- ordered CdSiAs0.5P1.5 in #5, point defect Li_Cd, defect formation energy minimized over growth conditions: ML-r²SCAN with HSE06 band edges (remark: further charges may be stable) formation energy with the Fermi level at midgap 0.22 eV
- MgZrN2 in R-3m, Al on Mg's site, in the growth that favours it most: ML-r²SCAN with HSE06 band edges (remark: further charges may be stable) formation energy with the Fermi level at midgap 0.40 eV
- Li8As2Te in Immm, Ga on As's site, in the growth that favours it most: ML-r²SCAN with HSE06 band edges (remark: further charges may be stable) formation energy with the Fermi level at midgap 1.32 eV
- TlVO(SO4)2 in #19, point defect F_O, defect formation energy minimized over growth conditions: ML-r²SCAN with HSE06 band edges (remark: further charges may be stable) formation energy with the Fermi level at midgap -0.17 eV
- Sc2TeS2 in #71, point defect Co_i: an ML model of the study of a defect (r²SCAN+rVV10, against HSE06's band edges) (remark: further charges may be stable) defect formation energy for a midgap Fermi level, minimized over the allowed atomic chemical potentials 0.43 eV
- Ba2MgAs2 in #36, point defect Y_Ba, defect formation energy minimized over growth conditions: ML-r²SCAN+rVV10 with HSE06 band edges (remark: further charges may be stable) formation energy with the Fermi level at midgap 0.30 eV
- BaCu2GeS4 in P3121, V on Cu's site, in the growth that favours it most: ML-r²SCAN with HSE06 band edges (remark: further charges may be stable) formation energy with the Fermi level at midgap 2.12 eV
- BaCoF6 in #166, point defect V_F, defect formation energy minimized over growth conditions: ML-r²SCAN with HSE06 band edges (remark: further charges may be stable) formation energy with the Fermi level at midgap 0.53 eV
- TiSiO4 in F-43m, Al on Ti's site, in the growth that favours it most: ML-r²SCAN with HSE06 band edges (remark: further charges may be stable) formation energy with the Fermi level at midgap 0.36 eV
- Mn9As2Se6 in #25, point defect Mn_i, defect formation energy minimized over growth conditions: ML-r²SCAN+rVV10 with HSE06 band edges (remark: further charges may be stable) formation energy with the Fermi level at midgap 1.05 eV
- PbO in P4/nmm, interstitial O, in the growth that favours it most: ML-r²SCAN+rVV10 with HSE06 band edges (remark: further charges may be stable) formation energy with the Fermi level at midgap 1.04 eV
- AgZn2AlSe4 in #121, point defect V_Zn, defect formation energy minimized over growth conditions: ML-r²SCAN with HSE06 band edges (remark: further charges may be stable) formation energy with the Fermi level at midgap 0.81 eV
- Nd2GeO5 in #14, point defect V_O, defect formation energy minimized over growth conditions: ML-r²SCAN with HSE06 band edges (remark: further charges may be stable) formation energy with the Fermi level at midgap 0.92 eV
- HfO2 in #136, point defect O_i, defect formation energy minimized over growth conditions: ML-r²SCAN with HSE06 band edges (remark: further charges may be stable) formation energy with the Fermi level at midgap 1.45 eV
- Ca2SiO4 in I4/mmm, interstitial I: an ML model of the study of a defect (r²SCAN, against HSE06's band edges, with one trapped carrier's self-interaction removed) (remark: further charges may be stable) defect formation energy for a midgap Fermi level, minimized over the allowed atomic chemical potentials 8.63 eV
- InGaSb2 in P-4m2, As on Sb's site: an ML model of the study of a defect (r²SCAN+rVV10, against HSE06's band edges) (remark: further charges may be stable) defect formation energy for a midgap Fermi level, minimized over the allowed atomic chemical potentials 0.08 eV